Machine-learning estimates, not calculations

We ran surrogate HSE06 on substitutional In on the Si site as a nearest neighbour of substitutional Zr on the Hf site in hafnon (HfSiO4) (remark: shallow levels aren't counted) and found that its E(-1/-2) − E_VBM is 6.48 eV.